| Compound | Symmetry | System | Functional | Remark | Result |
|---|---|---|---|---|---|
| NiAl$_{2}$C | P6$_{3}$/mmc | neutral C vacancy, under carbon-rich conditions | ML-r2SCAN meta-GGA | - | energy of formation 0.44 eV |
| LiZnCuSiTe$_{4}$ | I$\bar{4}$ | - | ML-HSE06 hybrid DFT | - | estimated band gap 1.55 eV |
| SbI$_{3}$ | R$\bar{3}$ | Sb-site S | ML-HSE06 hybrid DFT | further charges may be stable | acceptor ionization energy (0/-1) 0.95 eV |
| TaNdSe$_{2}$O$_{2}$ | P$\bar{3}$ | - | ML-HSE06 hybrid DFT | - | ε$_{s}$ 19.9 |
| Sb3Al on amorphous SiO2 | - | - | ML-r2SCAN meta-GGA | a learned potential made the glass | unrelaxed work of separation 0.28 J/m² |
| amorphous As23Sb28Te49 | - | - | an ML model of a learned potential | - | density 5.82 g/cm3 |
| ScMg$_{3}$N$_{3}$ | P2$_{1}$3 | for T = 300 K | ML-r2SCAN+rVV10 | - | isotopically pure κ$_{ph}$ 9.8 W/(m K) |
| (001)-oriented ordered P$_{1.5}$Sb$_{1.5}$Ir$_{2}$Al surface | P$\bar{4}$2m | - | ML-r2SCAN+rVV10 | - | E$_{surf}$ 1.21 J/m² |
| In$_{0.48}$Ga$_{0.35}$Si$_{0.17}$O$_{1.585}$ glass | - | - | ML-r2SCAN+rVV10 | a learned potential made the glass | energy of formation ΔE$_{f}$ -2.08 eV per atom |
| Sb$_{2}$Te$_{3}$ | R$\bar{3}$m | Te-site Rh, in the growth regime where the defect forms most readily | ML-r2SCAN+rVV10 with HSE06 band edges | further charges may be stable | ΔH$_{f}$ (E$_{F}$ = E$_{VBM}$ + E$_{g}$/2) 1.44 eV |
| GaCaAsO$_{5}$ | C2/c | - | ML-HSE06 hybrid DFT | - | ion-clamped dielectric constant 3.35 |
| Cu$_{2}$BaO$_{4}$ | Imma | - | ML-r2SCAN+U | without LO-TO splitting | highest optical phonon frequency at Γ 678 cm⁻¹ |